These calculated values have been blurred a little, so none is exact.

With exchange and correlation described by approximate DFT (r2SCAN), the complex binding energy (positive means attraction) for (As_Ge–Ga_Ge)⁰ formed from As_Ge⁺ + Ga_Ge⁻ for an arsenic substitutional next to a gallium substitutional in germanium (Ge) is about 0.71 eV.
For a lanthanum atom occupying an aluminum lattice site next to a magnesium atom occupying an aluminum lattice site in corundum (aluminium oxide), the complex binding energy (positive means attraction) for (La_Al–Mg_Al)⁰ formed from La_Al⁺ + Mg_Al⁻ expected from approximate hybrid DFT (HSE06) is about 0.76 eV.
For reference, the approximate PBE0 complex binding energy (positive means attraction) for (v_Si–H_i)⁻ formed from v_Si²⁻ + H_i⁺ for a vacancy of Si next to interstitial H in Si2N2O (Cmc21) (remark: the host may rearrange around v_Si–H_i(-1); the host may rearrange around v_Si(-2); v_Si can rearrange into a lower defect) is 3.5 eV.
For a carbon atom occupying a boron lattice site next to a carbon atom occupying a boron lattice site in cubic boron nitride (BN) (F-43m) (remark: some electrons of C_B–C_B(-4) may be the host's own; C_B–C_B(-4) may not be converged), approximate hybrid DFT (HSE06) gives the complex binding energy (positive means attraction) for (C_B–C_B)⁴⁻ formed from C_B⁻ + C_B⁻ + 2 e⁻ as 1.0 eV.
